Machine-learning estimates, not calculations

With ML-estimated r2SCAN+rVV10, we obtain for InTe(111) deposited on cubic C(111) (remark: this method failed a lab check: work of separation) a work of separation W_sep of 2.4 J/m². Calculations on Pb(100) deposited on Bi2GeO5(100) with ML-estimated r2SCAN+rVV10 (remark: this method failed a lab check: work of separation) yield a work of separation W_sep of 0.5 J/m². With ML-estimated r2SCAN+rVV10, we obtain for BaZrO3(100) deposited on YF3(010) a work of separation W_sep of 0.7 J/m². Calculations on Fd-3m NdPt2(110) on Pm-3m PrCd(110) with ML-estimated r2SCAN+rVV10 yield a work of separation W_sep of 2.9 J/m². With ML-estimated r2SCAN+rVV10, we obtain for Tl(0001) on N-ended MoN(11−20) (δ-MoN structure) (remark: this method has passed no lab check, and failed one on pairs that react) a work of separation W_sep of 0.9 J/m². Calculations on AlB2-type YSi2(10-11) deposited on TaB(010) with ML-estimated r2SCAN+rVV10 yield a work of separation W_sep of 3.7 J/m². Calculations on NbRuSb(100) deposited on Cu2CdSnTe4(001) with ML-estimated r2SCAN+rVV10 yield a work of separation W_sep of 2.1 J/m². Calculations on VTc(111) deposited on Ni2Si(101) with ML-estimated r2SCAN+rVV10 yield a work of separation W_sep of 4.6 J/m². With ML-estimated r2SCAN+rVV10, we obtain for CuGaTe2(110) deposited on trigonal SiO2(01-11) a work of separation W_sep of 0.7 J/m². With ML-estimated r2SCAN+rVV10, we obtain for Hf3Ge2(110) deposited on ZrRu(100) a work of separation W_sep of 5.2 J/m². Calculations on Pm-3m ZrIr3(111) on I4/mcm CuAl2(211) with ML-estimated r2SCAN+rVV10 yield a work of separation W_sep of 4.3 J/m². Calculations on LiCl(110) with a La(111) overlayer with ML-estimated r2SCAN+rVV10 (remark: this method failed a lab check: a work of adhesion's change between two substrates) yield a work of separation W_sep of 0.6 J/m². Calculations on Sn(100) on Sc-ended ScB2(11−21) (aluminium diboride structure) with ML-estimated r2SCAN+rVV10 (remark: this method has passed no lab check, and failed one on pairs that react) yield a work of separation W_sep of 1.7 J/m². Calculations on Fm-3m Co(110) on Fdd2 Sr3P4(100) with ML-estimated r2SCAN+rVV10 (remark: this method failed a lab check: work of separation) yield a work of separation W_sep of 2.5 J/m². Calculations on R-3m PtCoO2(0001) on P63/mmc WSe2(0001) with ML-estimated r2SCAN+rVV10 (remark: this method failed a lab check: work of separation) yield a work of separation W_sep of 2.2 J/m². Calculations on R-3c Al2O3(01-12) on Fm-3m Ar(110) with ML-estimated r2SCAN+rVV10 yield a work of separation W_sep of 0.2 J/m². Calculations on MgSc2S4(110) deposited on LiCl(100) with ML-estimated r2SCAN+rVV10 yield a work of separation W_sep of 0.3 J/m². With ML-estimated r2SCAN+rVV10, we obtain for TaN(11-20) (P-6m2) deposited on Cr3C(010) a work of separation W_sep of 4.6 J/m². With ML-estimated r2SCAN+rVV10, we obtain for Nb2GaC(0001) deposited on Bi2OS2(001) (remark: this method failed a lab check: work of separation) a work of separation W_sep of 3.2 J/m². Calculations on CdZnTe2(001) [zincblende (100)] deposited on AlSb(110) with ML-estimated r2SCAN+rVV10 yield a work of separation W_sep of 0.5 J/m². With ML-estimated r2SCAN+rVV10, we obtain for Pm-3m PrMg(111) on R32 Ni3S2(10-11) a work of separation W_sep of 2.9 J/m². Calculations on Ca4As2O(101) deposited on BeO(10-10) with ML-estimated r2SCAN+rVV10 yield a work of separation W_sep of 1.3 J/m². Calculations on Pm-3m CuAu3(110) on Fm-3m BaO(100) with ML-estimated r2SCAN+rVV10 (remark: this method failed a lab check: work of separation) yield a work of separation W_sep of 1.3 J/m². With ML-estimated r2SCAN+rVV10, we obtain for Fm-3m Ac(110) on P-43m Cu3TaSe4(110) (remark: this method failed a lab check: work of separation) a work of separation W_sep of 2.1 J/m².